Machine-learning estimates, not calculations

alpha-Al2O3, Sn(Al)–N(i) center | ML-HSE06 (remark: shallow levels aren't counted) | (1+/2+) CTL above the VBM: 2.3 eV
monoclinic HfO2, Nb(Hf)–Te(O) center | estimated HSE06 (remark: shallow levels aren't counted) | (3+/5+) CTL above the VBM: 1.1 eV